Estimates, from a fitted model

For each compound: ML-estimated nanoindentation hardness [GPa]; ML-estimated shear modulus [GPa]; ML-estimated Young modulus [GPa]
C1 Ga1 W2: 6.2 109 280
Ag3Al5O9: 8.5 59 160
Cr2 O1: 10.2 90 230
Ta0.99Re0.01: 1.22 70 180
HgF1.94I0.06: 1.07 15.5 42
Ba1 C4 Cu1 O10: 4.39 19.4 49
Al1 Ge1 N2: 14.9 95 240
HoFeB4: 19.0 165 380
B2 Cr2 Ni1: 14.4 161 400
Ti0.2Lu0.8: 1.25 29.5 75
Ag1 Ni1: 1.84 45.6 130
Al9 Cu1 Rh10: 6.9 100 260
Co1 O2 Si1: 10.8 75 190
N1 Pt1 Tm1: 8.7 82 210
Cr1 Sn1: 2.82 47.0 120
Nd2Pd2O7: 10.6 78 200